Output of a DFT surrogate for real and hypothetical materials (not first-principles results).

Compound, Space group, Theory, Remark, Result
cubic lead selenide (110)/monoclinic Sb₂AsS₂(201̄) interface, -, ML-r2SCAN+rVV10, this method failed a lab check, work of separation 0.43 J/m²
YInO3/Ba0.5Sr0.5TiO3 on SrTiO3(001), -, an ML model of a dielectric-dependent hybrid+SOC, this method failed a lab check, electron barrier from the first layer into the second -1.54 eV
SrCa₄Zn₃Cu₄P₈, "I4̄m2, no. 119", ML-r2SCAN, -, plasma frequency 3.02 eV
Ba₂NdPO₆, "C2/m, no. 12", ML-r2SCAN+rVV10, -, energy of formation -3.25 eV per atom